Learned estimates of DFT results for materials that may not exist (not simulated directly)

ML-r²SCAN+rVV10 predicts that tetragonal Y4Sc7 (space group P-42m) has an interband ε2 (5 eV) of 4.2.

ML-r2SCAN meta-GGA gives monoclinic Al2Ga7Pd2Pt2 (space group C2/m) an elastic constant (C66) of 40 GPa.